Machine-learning estimates, not calculations

compound & symmetry & case & method & result \\
\hline
ordered Hf$_{0.5}$Zr$_{0.5}$O$_{2}$ & Pc, #7 & Li–Ta complex (Li$_{\mathrm{Hf}}$–Ta$_{\mathrm{Hf}}$), an ordered alloy & estimated DFT-HSE06 & binding energy E$_{b}$ (neutral defects, positive = bound) 3.88 eV \\
monoclinic HfO$_{2}$ & - & O vacancy adjacent to interstitial vanadium & ML-DFT-HSE06 & binding energy E$_{b}$ ((V$_{\mathrm{O}}$-vanadium$_{\mathrm{i}}$)$^{•••••}$ formed from V$_{\mathrm{O}}^{••}$ + vanadium$_{\mathrm{i}}^{•••}$, positive = bound) -0.99 eV \\